Properties predicted by machine learning for materials that may not exist (not first-principles results):

## Cu2As deposited on SiGe(001)
ML-r²SCAN results
interface energy: 0.4 J/m^2

## Ti5Zn6Pb3O19 (Pbam, #55)
ML-r²SCAN results
modulus of elasticity in shear: 54 GPa